According to an ML model of a dielectric-dependent hybrid with spin–orbit coupling, PbHf0.75Ti0.25O3/KTaO3 on KTaO3(001) (remark: this method failed a lab check) has a conduction band offset ΔEc (positive if lower in PbHf0.75Ti0.25O3) of -0.31 eV. According to an ML model of a dielectric-dependent hybrid with spin–orbit coupling, the interface of SrZr0.5Sn0.5O3 with Ba0.5Pb0.5HfO3 on a (001) LaAl0.5Ga0.5O3 substrate (remark: this method failed a lab check) has a conduction band offset ΔEc (positive if lower in SrZr0.5Sn0.5O3) of -1.76 eV. At the ML model of a dielectric-dependent hybrid with spin–orbit coupling level, the interface of β-Al0.5In0.5GaO3 with β-Al0.5Ga1.5O3 on a (010) β-Al1.5Ga0.5O3 substrate (remark: this method failed a lab check) shows a conduction band offset ΔEc (positive if lower in β-Al0.5In0.5GaO3) of 0.76 eV. According to an ML model of a dielectric-dependent hybrid with spin–orbit coupling, β-In0.25Ga1.75O3/β-Al1.5Ga0.5O3 on β-Al0.25Ga1.75O3(001) (remark: this method failed a lab check) has a conduction band offset ΔEc (positive if lower in β-In0.25Ga1.75O3) of 1.47 eV.